* cubic BaO(100) covered by tetragonal AlGaAs2(100) [zincblende (110)]: ML-r²SCAN+rVV10 with HSE06 band edges band offset VBM(AlGaAs2) − VBM(BaO) 1.29 eV
* I4/mmm Th2N2Te(101) on P3221 SiO2(10-10): ML-r²SCAN+rVV10 with HSE06 band edges band offset VBM(Th2N2Te) − VBM(SiO2) 3.90 eV